Surrogate-model predictions

Crystal  Space group  System  Functional  Result
4H-SiC  P63mc  complex of substitutional Au on the Si sublattice and a V_C vacancy  ML-HSE06  binding energy of the 0 complex 3.93 eV
monoclinic HfO2  P21/c  complex of Al replacing a Hf atom and an extra, interstitial Hf atom  surrogate HSE06  binding energy with the Fermi level at the host's own trapped hole's level 1.3 eV
diamond cubic Si  Fd-3m  nearest-neighbour pair of Ga occupying one Si site and interstitial N  ML-estimated HSE06  charge-neutral pair binding energy 1.43 eV
wurtzite GaN  -  Ca_Ga substitution paired with a K_i interstitial  ML-estimated HSE06  defect-pair binding energy for Ca_Ga(-1) + K_i(+1) → Ca_Ga–K_i(0) 0.64 eV
β-Ga2O3  -  Cd on Ga's site next to Zn on Ga's site  ML-estimated HSE06  binding energy (positive if they attract) (Cd_Ga(-1) + Zn_Ga(0) → Cd_Ga–Zn_Ga(-1)) 0.23 eV
α-Al2O3  -  Zr substituting for Al beside substitutional Se on the O sublattice  surrogate HSE06  pair binding energy at total charge -1 0.73 eV